Surrogate-model predictions

At the ML-estimated HSE06 hybrid DFT level, a beryllium dopant on a hafnium site paired with a tantalum dopant on a hafnium site in baddeleyite-type hafnium oxide shows an E$_{bind}$ (energy released on pairing) for E$_F$ at the CBM of -0.13 eV. According to ML-predicted HSE06 hybrid DFT, P on B's site next to interstitial F in h-BN [P63/mmc] has an E$_{bind}$ (energy released on pairing) for neutral defects of 4.14 eV. At the ML-estimated HSE06 hybrid DFT level, a cadmium dopant on a hafnium site paired with an yttrium dopant on a hafnium site in HfZrO$_4$ (HZO) [#7] (an ordered alloy) shows an E$_{bind}$ (energy released on pairing) for (Cd$_\text{Hf}$-Y$_\text{Hf}$)$^{-3}$ from Cd$_\text{Hf}^{-2}$ + Y$_\text{Hf}^{-1}$ of -0.26 eV. At the surrogate HSE06 hybrid DFT level, an indium dopant on a zirconium site paired with the potassium interstitial in m-zirconia shows an E$_{bind}$ (energy released on pairing) for neutral defects of 5.05 eV. According to ML-predicted HSE06 hybrid DFT, Mo on Ga's site next to W on Ga's site in beta-Ga2O3 [C2/m] has an E$_{bind}$ (energy released on pairing) for neutral defects of 0.16 eV. According to ML-estimated HSE06 hybrid DFT, a titanium dopant on a beryllium site paired with the lithium interstitial in wurtzite beryllium oxide [#186] has an E$_{bind}$ (energy released on pairing) for (Ti$_\text{Be}$-Li$_\text{i}$)$^{-1}$ from Ti$_\text{Be}^{0}$ + Li$_\text{i}^{-1}$ of 2.1 eV. According to ML-predicted HSE06 hybrid DFT, Te on As's site next to interstitial Cl in zinc-blende AlAs [F-43m] has an E$_{bind}$ (energy released on pairing) for neutral defects of 1.61 eV. At the ML-estimated HSE06 hybrid DFT level, an iron dopant on an aluminum site paired with a nitrogen dopant on an oxygen site in theta-alumina shows an E$_{bind}$ (energy released on pairing) for (Fe$_\text{Al}$-N$_\text{O}$)$^{-2}$ from Fe$_\text{Al}^{-1}$ + N$_\text{O}^{-1}$ of -0.67 eV. According to surrogate HSE06 hybrid DFT, a lutetium dopant on a gallium site paired with a nickel dopant on a gallium site in cubic gallium arsenide has an E$_{bind}$ (energy released on pairing) for (Lu$_\text{Ga}$-Ni$_\text{Ga}$)$^{-1}$ from Lu$_\text{Ga}^{0}$ + Ni$_\text{Ga}^{-1}$ of 0.02 eV. According to ML-estimated HSE06 hybrid DFT, Cu on In's site next to Ga on As's site in CuAu-I ordered InGaAs2 [P-4m2] (an ordered alloy) has an E$_{bind}$ (energy released on pairing) for E$_F$ at the CBM of 0.15 eV. At the surrogate HSE06 hybrid DFT level, Cl on C's site next to interstitial K in 4H-SiC [P63mc] shows an E$_{bind}$ (energy released on pairing) for neutral defects of 1.46 eV. According to ML-HSE06 hybrid DFT, Fe on Al's site next to Ti on Al's site in wurtzite AlN [P63mc] has an E$_{bind}$ (energy released on pairing) for E$_F$ at midgap of 0.25 eV. At the surrogate HSE06 hybrid DFT level, the fluorine interstitial paired with the lithium interstitial in germanium-I shows an E$_{bind}$ (energy released on pairing) for (F$_\text{i}$-Li$_\text{i}$)$^{0}$ from F$_\text{i}^{-1}$ + Li$_\text{i}^{+1}$ of 0.55 eV. According to ML-estimated HSE06 hybrid DFT, Be on Hf's site next to a vacancy of Hf in HfSiO4 [I41/amd] has an E$_{bind}$ (energy released on pairing) for (Be$_\text{Hf}$-Vac$_\text{Hf}$)$^{-6}$ from Be$_\text{Hf}^{-2}$ + Vac$_\text{Hf}^{-4}$ of -1.78 eV. At the ML-HSE06 hybrid DFT level, interstitial Be next to interstitial H in wurtzite GaN [P63mc] shows an E$_{bind}$ (energy released on pairing) for (Be$_\text{i}$-H$_\text{i}$)$^{+3}$ from Be$_\text{i}^{+2}$ + H$_\text{i}^{+1}$ of -0.73 eV. At the estimated HSE06 hybrid DFT level, a calcium dopant on a lanthanum site paired with a fluorine dopant on an oxygen site in A-type lanthanum oxide shows an E$_{bind}$ (energy released on pairing) for neutral defects of 4.69 eV. At the estimated HSE06 hybrid DFT level, Cl on O's site next to Mg on Zn's site in wurtzite ZnO [P63mc] shows an E$_{bind}$ (energy released on pairing) for (Cl$_\text{O}$-Mg$_\text{Zn}$)$^{+1}$ from Cl$_\text{O}^{+1}$ + Mg$_\text{Zn}^{0}$ of -0.11 eV. According to ML-estimated HSE06 hybrid DFT, Te on O's site next to interstitial vanadium (V, which isn't a vacancy) in bixbyite In2O3 [Ia-3] has an E$_{bind}$ (energy released on pairing) for (Te$_\text{O}$-vanadium$_\text{i}$)$^{+3}$ from Te$_\text{O}^{0}$ + vanadium$_\text{i}^{+3}$ of 0.23 eV. At the ML-predicted HSE06 hybrid DFT level, Lu on Y's site next to N on O's site in cubic Y2O3 [Ia-3] shows an E$_{bind}$ (energy released on pairing) for (Lu$_\text{Y}$-N$_\text{O}$)$^{0}$ from Lu$_\text{Y}^{0}$ + N$_\text{O}^{0}$ of 0.12 eV. At the surrogate HSE06 hybrid DFT level, substitutional niobium paired with the manganese interstitial in diamond cubic silicon shows an E$_{bind}$ (energy released on pairing) for (Nb$_\text{Si}$-Mn$_\text{i}$)$^{+1}$ from Nb$_\text{Si}^{0}$ + Mn$_\text{i}^{+1}$ of 0.7 eV. According to ML-estimated HSE06 hybrid DFT, substitutional tin paired with the chlorine interstitial in diamond (carbon) has an E$_{bind}$ (energy released on pairing) for (Sn$_\text{C}$-Cl$_\text{i}$)$^{0}$ from Sn$_\text{C}^{0}$ + Cl$_\text{i}^{0}$ of 0.48 eV. According to surrogate HSE06 hybrid DFT, a carbon dopant on an arsenic site paired with a tantalum dopant on a boron site in cubic boron arsenide has an E$_{bind}$ (energy released on pairing) for E$_F$ at midgap of 1.43 eV. At the ML-HSE06 hybrid DFT level, Al on Sn's site next to Ge on Sn's site in α-SnO [P4/nmm] shows an E$_{bind}$ (energy released on pairing) for E$_F$ at midgap of 0 eV. At the estimated HSE06 hybrid DFT level, an aluminum dopant on a copper site paired with a magnesium dopant on a copper site in cuprite cuprous oxide shows an E$_{bind}$ (energy released on pairing) for E$_F$ at the VBM of -2.03 eV. At the ML-HSE06 hybrid DFT level, a magnesium dopant on an indium site paired with the beryllium interstitial in zinc-blende indium phosphide [#216] shows an E$_{bind}$ (energy released on pairing) for E$_F$ at the CBM of 0.91 eV. According to ML-HSE06 hybrid DFT, an aluminum dopant on an indium site paired with a tantalum dopant on a zinc site in InGaZnO$_4$ (IGZO) [#10] (an ordered alloy) has an E$_{bind}$ (energy released on pairing) for (Al$_\text{In}$-Ta$_\text{Zn}$)$^{+1}$ from Al$_\text{In}^{0}$ + Ta$_\text{Zn}^{+1}$ of 0.1 eV. According to surrogate HSE06 hybrid DFT, a germanium dopant on a tungsten site paired with a zirconium dopant on a tungsten site in 2H-tungsten diselenide has an E$_{bind}$ (energy released on pairing) for (Ge$_\text{W}$-Zr$_\text{W}$)$^{-2}$ from Ge$_\text{W}^{-1}$ + Zr$_\text{W}^{-1}$ of 0.01 eV. At the estimated HSE06 hybrid DFT level, a chlorine dopant on an oxygen site paired with an yttrium dopant on a germanium site in α-quartz germanium dioxide [#152] shows an E$_{bind}$ (energy released on pairing) for (Cl$_\text{O}$-Y$_\text{Ge}$)$^{+2}$ from Cl$_\text{O}^{+1}$ + Y$_\text{Ge}^{+1}$ of 0.68 eV. At the ML-HSE06 hybrid DFT level, a germanium dopant on a tin site paired with an yttrium dopant on a tin site in tetragonal rutile tin dioxide shows an E$_{bind}$ (energy released on pairing) for neutral defects of 0.5 eV.